Calculated results with some random noise added

- 2H-MoS2 (P63/mmc), N-P pair (N_S–P_S): approximate hybrid DFT (HSE06) (remark: N_S–P_S(-2) has its parts in two layers) binding energy (positive if they attract) (N_S(-1) + P_S(-1) → N_S–P_S(-2)) -0.29 eV
- monoclinic ZrO2, Nb-H pair (Nb_Zr–H_i): approximate hybrid DFT (HSE06) transition level above valence band (+1/0) 3.9 eV
- GaP, Te-vacancy pair (Te_P–Vac_P): approximate hybrid DFT (HSE06) (remark: Te_P–v_P can rearrange into a lower defect; v_P can rearrange into a lower defect) binding energy (positive if they attract) (Te_P(+1) + v_P(+1) → Te_P–v_P(+2)) 0.08 eV
- hexagonal La2O3 (P-3m1), vacancy of La next to interstitial H: approximate hybrid DFT (HSE06) (remark: the host may rearrange around v_La–H_i(0); the host may rearrange around v_La(0)) binding energy (positive if they attract) (between neutral defects) 5.4 eV
- fluorite CaF2, La-O pair (La_Ca–O_F): approximate hybrid DFT (HSE06) transition level above valence band (+1/0) 2.85 eV
- monoclinic HfO2, In-Si pair (In_Hf–Si_Hf): approximate hybrid DFT (HSE06) binding energy (positive if they attract) (In_Hf(-1) + Si_Hf(0) → In_Hf–Si_Hf(-1)) 0.25 eV
- AlN, Sn_i diffusion, q = 0: approximate DFT (r2SCAN) (remark: r2SCAN's barrier changed by +0.33 eV from the smaller supercell to the larger, so it may not be converged in the cell's size) migration barrier (within the (0 0 1) plane) 1.47 eV
- LiTaO3 (R3c), Cu migration by the interstitial mechanism, rhombohedral, charge +1: approximate DFT (r2SCAN) migration barrier (within the (0 0 1) plane) 0.34 eV
- BN (F-43m), C on B's site next to a vacancy of B: approximate hybrid DFT (HSE06) binding energy (positive if they attract) (C_B(+1) + v_B(-1) → C_B–v_B(0)) 1.1 eV
- InGaZnO4 (P2/m), Li-N pair (Li_Zn–N_O), ordered alloy structure: approximate hybrid DFT (HSE06) (remark: N_O(+4) may not be converged) binding energy (positive if they attract) (Li_Zn(-1) + N_O(+4) → Li_Zn–N_O(+3)) 0.75 eV
- 2H-WSe2 (P63/mmc), Re on W's site next to interstitial H: approximate hybrid DFT (HSE06) (remark: the donor level of Re_W is probably too deep) binding energy (positive if they attract) (Re_W(0) + H_i(0) → Re_W–H_i(0)) 0.83 eV
- zinc-blende ZnS (F-43m), Al on Zn's site next to Cl on S's site: approximate hybrid DFT (HSE06) (remark: Al_Zn–Cl_S(+2) is lower with its parts further apart; the host may rearrange around Al_Zn–Cl_S(0)) transition level above valence band (+2/0) 2.84 eV
- hcp Co (P63/mmc), diffusion of Co-site Ge via Co vacancies: approximate DFT (r2SCAN) migration barrier (in all three dimensions) 0.49 eV
- monoclinic Ga2O3, S-S pair (S_O–S_O): approximate hybrid DFT (HSE06) binding energy (positive if they attract) (between neutral defects) 0.27 eV
- zinc-blende GaAs (F-43m), S on As's site next to Sn on Ga's site: approximate hybrid DFT (HSE06) binding energy (positive if they attract) (between neutral defects) 0.27 eV
- rock-salt TaC (Fm-3m), diffusion of Ta-site Cr via Ta vacancies: approximate DFT (r2SCAN) (remark: The lowest form has the vacancy as far from the guest as the definition allows, so they may repel, and be kept together only by the definition) migration barrier (in all three dimensions) 4.89 eV
- AlAs, S_i diffusion, q = 0: approximate hybrid DFT (HSE06) migration barrier (in all three dimensions) 0.96 eV
- 4H-SiC, B-Si pair (B_C–Si_C): approximate hybrid DFT (HSE06) binding energy (positive if they attract) (B_C(-1) + Si_C(0) → B_C–Si_C(-1)) 0.31 eV
- alpha-quartz SiO2, Zr-Li pair (Zr_Si–Li_i): approximate hybrid DFT (HSE06) binding energy (positive if they attract) (Zr_Si(0) + Li_i(+1) → Zr_Si–Li_i(+1)) 0.2 eV
- zinc-blende Si0.5Ge0.5, B-vacancy pair (B_Si–Vac_Si), ordered alloy structure: approximate hybrid DFT (HSE06) (remark: B_Si–v_Si can rearrange into a lower defect) transition level above valence band (-1/-2) 0.91 eV
- bixbyite In2O3 (Ia-3), Si on In's site next to a vacancy of In: approximate hybrid DFT (HSE06) (remark: the host may rearrange around Si_In–v_In(+2); the host may rearrange around Si_In–v_In(+1)) transition level above valence band (+2/+1) 0.88 eV
- Ge, B-vacancy pair (B_Ge–Vac_Ge): approximate hybrid DFT (HSE06) binding energy (positive if they attract) (B_Ge(-1) + v_Ge(0) → B_Ge–v_Ge(-1)) -0.06 eV
- anatase TiO2 (I41/amd), Si_i diffusion, q = +4: approximate DFT (r2SCAN) migration barrier (in all three dimensions) 1.87 eV
- InP, S-Si pair (S_P–Si_In): approximate hybrid DFT (HSE06) (remark: at or just beyond a band edge in HSE06) transition level above valence band (+1/0) 1.43 eV